Estimates for ideal, clean interfaces

- fcc Ag(100) grown on orthorhombic PbCl2(100): surrogate r²SCAN+rVV10 (remark: this method failed a lab check: work of separation) work of separation 0.39 J/m2
- tetragonal Pd4Se(100) grown on CrB-type NiB(110): surrogate r²SCAN+rVV10 work of separation 3.52 J/m2
- tetragonal ZrH2(112) grown on cubic LuS(100): surrogate r²SCAN+rVV10 work of separation 1.33 J/m2
- 1T-PdTe2(0001) grown on anti-ThCr2Si2-type La2BiO2(101): surrogate r²SCAN+rVV10 work of separation 1.2 J/m2
- monoclinic Lu2WO6(001) grown on orthorhombic LiB3O5(100): surrogate r²SCAN+rVV10 work of separation 2.18 J/m2
- fcc Au(111) grown on cubic RbF(100): surrogate r²SCAN+rVV10 (remark: this method failed a lab check: work of separation) work of separation 0.37 J/m2
- delafossite PtCoO2(01-12) grown on tetragonal CuInS2(110): surrogate r²SCAN+rVV10 (remark: this method failed a lab check: work of separation) work of separation 1.09 J/m2
- half-Heusler LiZnN(110) grown on cubic Ca3SnO(110): surrogate r²SCAN+rVV10 work of separation 1.38 J/m2
- β-KBiS2(10-14) grown on cubic NaCl(110): surrogate r²SCAN+rVV10 work of separation 0.37 J/m2
- tetragonal Mo5Si3(100) grown on cubic GeTe(100): surrogate r²SCAN+rVV10 (remark: this method failed a lab check: work of separation) work of separation 2.71 J/m2
- cubic BaO(100) grown on rutile CoF2(100): surrogate r²SCAN+rVV10 work of separation 0.55 J/m2
- orthorhombic AuSn4(010) grown on cubic SrTe(100): surrogate r²SCAN+rVV10 (remark: this method failed a lab check: work of separation) work of separation 0.48 J/m2
- CrB-type NiB(010) grown on α-Pt2Si(101): surrogate r²SCAN+rVV10 work of separation 2.53 J/m2
- orthorhombic InSbS3(001) grown on orthorhombic SrSi6N8(010): surrogate r²SCAN+rVV10 work of separation 0.86 J/m2
- hexagonal NbAu2(10-11) grown on orthorhombic ScAlN2(110) [wurtzite (10-10)]: surrogate r²SCAN+rVV10 (remark: this method failed a lab check: work of separation) work of separation 2.66 J/m2
- NiAs-type RhTe(10-10) grown on hexagonal Zr(0001): surrogate r²SCAN+rVV10 work of separation 3.26 J/m2
- WC-type ZrTe(10-11) grown on bcc W(100): surrogate r²SCAN+rVV10 work of separation 3.41 J/m2
- orthorhombic Ru2Si(100) grown on c-BN(110): surrogate r²SCAN+rVV10 (remark: this method failed a lab check: work of separation) work of separation 2.78 J/m2
- body-centered tetragonal In(101) grown on trigonal AgScSe2(0001): surrogate r²SCAN+rVV10 (remark: this method failed a lab check: work of separation) work of separation 1.24 J/m2
- tetragonal Ta2Ni(110) grown on cubic FeNi3(111): surrogate r²SCAN+rVV10 work of separation 5.3 J/m2
- fcc Pb(110) grown on fcc Co(110): surrogate r²SCAN+rVV10 work of separation 2.59 J/m2
- cubic Ca(100) grown on cubic BP(100): surrogate r²SCAN+rVV10 (remark: this method failed a lab check: work of separation) work of separation 3 J/m2
- hexagonal AuSn(10-11) grown on hexagonal PdTe(10-11): surrogate r²SCAN+rVV10 work of separation 1.69 J/m2
- rhombohedral NdAlO3(01-12) grown on α-CdP2(100): surrogate r²SCAN+rVV10 work of separation 1.32 J/m2
- Heusler Co2MnSn(100) grown on orthorhombic PbZrO3(001): surrogate r²SCAN+rVV10 (remark: this method failed a lab check: work of separation) work of separation 2.35 J/m2
- tetragonal YSi2(001) grown on monoclinic CuAl(10-1): surrogate r²SCAN+rVV10 work of separation 2.24 J/m2
- I4/mmm Na4OI2(001) on Pmna PdP2O6(010): surrogate r²SCAN+rVV10 work of separation 0.32 J/m2
- cubic AlAs(111)A grown on trigonal Ge2As2Te5(0001): surrogate r²SCAN+rVV10 work of separation 0.58 J/m2
- tetragonal Bi2O2Se(103) grown on trigonal Ge2Sb2Te5(0001): surrogate r²SCAN+rVV10 work of separation 0.37 J/m2
- cubic ZrB12(110) grown on orthorhombic HfSi2(010): surrogate r²SCAN+rVV10 work of separation 3.97 J/m2
- P6/mmm La10Si8O3(10-10) on Cmcm CaAg(111): surrogate r²SCAN+rVV10 work of separation 1.44 J/m2
- cubic HfN(100) grown on tetragonal SmSF(001): surrogate r²SCAN+rVV10 (remark: this method failed a lab check: work of separation) work of separation 1.77 J/m2